{"compound": "amorphous Al₀.₆₃Si₀.₃La₀.₀₇O₁.₆₅", "method": "ML-r²SCAN", "remark": "a learned potential made the glass", "per-atom formation energy [eV/atom]": -3.1}
{"compound": "amorphous Al₂₉Ge₁₆S₂₆Te₂₉", "method": "ML-r²SCAN+D3", "remark": "a learned potential made the glass", "per-atom formation energy [eV/atom]": -0.6}
{"compound": "amorphous Si68Ta20Al12 oxynitride with 40% N", "method": "ML-r²SCAN", "remark": "a learned potential made the glass", "per-atom formation energy [eV/atom]": -2.1}
{"compound": "amorphous As78Al22 oxide", "method": "ML-r²SCAN", "remark": "a learned potential made the glass", "per-atom formation energy [eV/atom]": -2.1}
{"compound": "amorphous As28Se72", "method": "ML-r²SCAN+D3", "remark": "a learned potential made the glass", "per-atom formation energy [eV/atom]": 0.0}
{"compound": "amorphous S₇₃Sb₇Si₁₂Te₈", "method": "ML-r²SCAN+D3", "remark": "a learned potential made the glass", "per-atom formation energy [eV/atom]": -0.2}
{"compound": "amorphous La₀.₅₉Al₀.₂₉Si₀.₁₂O₁.₅₆", "method": "ML-r²SCAN", "remark": "a learned potential made the glass", "per-atom formation energy [eV/atom]": -3.4}
{"compound": "amorphous Si₀.₃₂Mg₀.₃₂Ti₀.₂Al₀.₁₆O₁.₆", "method": "ML-r²SCAN", "remark": "a learned potential made the glass", "per-atom formation energy [eV/atom]": -3.0}
{"compound": "amorphous Si₀.₆Al₀.₂₃Ta₀.₁₇OxNy (N/(N+O) = 0.1)", "method": "ML-r²SCAN", "remark": "a learned potential made the glass", "per-atom formation energy [eV/atom]": -2.7}
{"compound": "amorphous Se₅₈Si₂₅Te₁₇", "method": "ML-r²SCAN+D3", "remark": "a learned potential made the glass", "per-atom formation energy [eV/atom]": -0.3}
{"compound": "amorphous Se78Mg22 oxynitride with 18% N", "method": "ML-r²SCAN", "remark": "a learned potential made the glass", "per-atom formation energy [eV/atom]": -1.6}
{"compound": "amorphous Ge₁₀S₆₄Si₂₆", "method": "ML-r²SCAN+D3", "remark": "a learned potential made the glass", "per-atom formation energy [eV/atom]": -0.5}